Output of a DFT surrogate (not calculations).

compound; symmetry; case; functional; remark; result
Fe8Se; I4/mmm; (114) surface; ML-r²SCAN; -; vacuum work function 4.45 eV
hexagonal Mg2O8Si3; P6_3mc; (Mg_Si + Si_Mg) defect complex, charge: 0; ML-r²SCAN; -; antisite pair formation energy (nearby sites) 1.02 eV
In0.9375Al0.0625As0.5P0.5/Al0.625Ga0.375As0.1875Sb0.8125, coherently strained to (001)-oriented In0.625Al0.375As; -; -; ML-HSE06 with spin–orbit coupling; this method failed a lab check; valence band offset of In0.9375Al0.0625As0.5P0.5 with respect to Al0.625Ga0.375As0.1875Sb0.8125 -0.61 eV
cubic Ag4Fe2Pt3; Fd-3m; -; ML-r²SCAN; -; estimated bandgap 0.00 eV